Calculated results with some random noise added

Formula, Case, Theory, Result
wurtzite AlN, Hf_Al substitutional defect with the Hf-on-Al substitution as its nearest neighbour, approximate HSE06, energy of the +2/+1 transition below the conduction band bottom 1.97 eV
wurtzite GaN, complex of Al at a site normally held by Ga and Mg substituting for Ga at nearest-neighbour separation, approximate HSE06, E(0/-1) − E_VBM 0 eV